Estimates, from a fitted model

# ML-estimated energy of formation [eV/atom]; ML-estimated atomic volume [Å³]; ML-estimated Debye temperature [K]; ML-estimated modulus of rigidity [gigapascals]
La8Nb7Se22: -1.6 23.4 234 34
ordered Rb$_{0.2}$Na$_{1.8}$Te: -1.1 32.1 199 11
Cs2 Dy2 H12 Hf1: -0.49 14.47 249 19
Bi1 Na3 Sb2: -0.36 30.0 166 10
CaLi6: -0.02 24.9 281 4.5
Al9 La1 Ni3: -0.49 16.55 524 71
N2 Sm1: -1.1 13.02 409 80
Hg1 I3 K2 O11 Rb3: -1.2 19.66 195 13
Cu1 I2: -0.23 32.1 134 9
Fe1 H3: 0.08 5.73 734 90
Br10 Fe2 Pd3: -0.58 27.4 135 8
TaAu3: -0.08 16.83 218 57
InH2: 0.23 16.00 203 10
N1 Si1 [C2/m, No. 12]: -1.2 12.16 665 74
Cd2 Si1: 0.02 21.9 273 33
Br2 Ca1 I4: -1.0 41.8 103 4.5